GaSb$_{0.75}$As$_{0.25}$/Zn$_{0.875}$Mg$_{0.125}$S$_{0.0625}$Se$_{0.9375}$ on a (110) In$_{0.1875}$Al$_{0.8125}$As substrate by ML-HSE06 + SOC (remark: this method failed a lab check) -> conduction-band edge of Zn$_{0.875}$Mg$_{0.125}$S$_{0.0625}$Se$_{0.9375}$ above that of GaAs$_{0.25}$Sb$_{0.75}$ -0.06 eV
La$_{7}$GaAu$_{2}$CN (P$\bar{3}$m1) by ML-DFT (r2SCAN) -> plasma frequency 2.23 eV
Al2Pd (Fd-3m), (100) surface by ML-DFT (r2SCAN) -> workfunction 4.31 eV
tetragonal CeRu2Al2 (I4/mmm, No. 139) by ML-DFT (r2SCAN) -> formation enthalpy -0.62 eV/atom
LiLa2PaO6 (R3) by ML-DFT (r2SCAN) -> hole effective mass m$_{p}$* 3.4 mₑ
Bi$_{0.5}$La$_{0.5}$ScO$_{3}$/Y$_{0.5}$La$_{0.5}$ScO$_{3}$ on a (001) AgTa$_{0.25}$Sb$_{0.75}$O$_{3}$ substrate by an ML model of a dielectric-dependent hybrid + SOC (remark: this method failed a lab check) -> valence-band edge of La$_{0.5}$Bi$_{0.5}$ScO$_{3}$ above that of La$_{0.5}$Y$_{0.5}$ScO$_{3}$ 0.88 eV
Cmcm CaAg(001) deposited on P6$_{3}$mc AlN(10$\bar{1}$0) by ML-r²SCAN+rVV10 (remark: this method failed a lab check) -> work of separation (WoS) 1.67 J/m²
MnSiB (Cmcm), (1 5 1) surface by ML-DFT (r2SCAN) -> workfunction 4.53 eV
monoclinic erbium oxide hydroxide by ML-hybrid DFT (HSE06) -> electronic dielectric constant 3.38
Be3CrN4 (Pmn21) by ML-DD-r²SCANH -> estimated energy band gap 2.95 eV
TiVF$_{6}$ (R$\bar{3}$) by ML-r²SCAN+U -> estimated energy band gap 0.87 eV
ZrZnIn$_{3}$Ga$_{3}$Se$_{18}$ (P$\bar{1}$) by ML-DFT (r2SCAN) -> formation enthalpy -0.62 eV/atom